{"compound": "Ag2MgSnCl6", "space_group": "R-3", "method": "ML-HSE06", "predicted VBM–CBM gap [eV]": 3.83}
{"compound": "Al₂Ag₂TeSe₃", "space_group": "No. 5", "system": "selenium vacancy", "method": "ML-r²SCAN+rVV10 with HSE06 band edges", "remark": "further charges may be stable", "ε(−1/0) − E_v [eV]": 1.76}
{"compound": "NbCu₃S₄", "space_group": "No. 215", "system": "substitutional tungsten on the niobium site", "method": "ML-r²SCAN with HSE06 band edges", "remark": "further charges may be stable", "ε(0/+1) − E_v [eV]": 1.80}
{"compound": "PtBa₃N", "space_group": "No. 162", "method": "ML-r²SCAN", "plasma energy [eV]": 2.14}
{"compound": "ZnCd₂Te₃", "space_group": "No. 9", "system": "substitutional vanadium on the zinc site", "method": "ML-HSE06", "remark": "further charges may be stable", "ε(−1/0) − E_v [eV]": 2.06}
{"compound": "junction between In₀.₅₆₂₅Al₀.₄₃₇₅As₀.₃₇₅Sb₀.₆₂₅ and CdSSe (Se content 68.75%) on GaSb(001)", "method": "ML-HSE06 with spin–orbit coupling", "remark": "this method failed a lab check", "conduction-band offset (CdS₀.₃₁₂₅Se₀.₆₈₇₅ minus In₀.₅₆₂₅Al₀.₄₃₇₅As₀.₃₇₅Sb₀.₆₂₅) [eV]": -0.62}
{"compound": "1L-Bi₂Se₃ contacted by Ti₃C₂Cl₂", "method": "ML-r²SCAN+rVV10", "ideal work of separation (unrelaxed) [J m-2]": 0.23}
{"compound": "Sn₂NiHfTe₇", "space_group": "No. 174", "method": "ML-r²SCAN", "room-temperature resistivity [μΩ cm]": 121}
{"compound": "Cr (110)/TaB (101) (CrB type)", "method": "ML-r²SCAN+rVV10", "remark": "this method failed a lab check", "work of separation [J m-2]": 4.33}
{"compound": "PbPt gate on a-Al₂O₃", "method": "ML-r²SCAN", "remark": "a learned potential made the glass", "work of separation W_sep without relaxation [J m-2]": 0.30}
{"compound": "Zn₃Ni₄Mn₂", "space_group": "No. 12", "method": "ML-r²SCAN", "shear modulus [GPa]": 62}
{"compound": "Pt₃Sn (111)/LiCl (001) (rock salt type)", "method": "ML-r²SCAN+rVV10 with HSE06 band edges", "n-SBH [eV]": 4.60}
{"compound": "Co3Si2SnSe2O14", "space_group": "Pm", "system": "Co and Sn on each other's sites, charge: 0", "method": "ML-r²SCAN", "site-exchange energy for two neighboring atoms [eV]": 1.09}
{"compound": "ordered GaSb₀.₇₅P₀.₂₅(100) slab", "space_group": "No. 215", "method": "ML-r²SCAN", "r²SCAN ΔE_ads(H) [eV]": 0.15}
{"compound": "1L-PtSe₂ contacted by In (101)", "method": "ML-r²SCAN+rVV10", "ideal work of separation (unrelaxed) [J m-2]": 0.56}
{"compound": "ordered BaTe₀.₅Se₀.₅", "space_group": "No. 123", "system": "diffusion of interstitial barium, ion charge: 3, path: the easiest", "method": "ML-HSE06 on a learned potential's paths", "diffusion barrier [eV]": 0.60}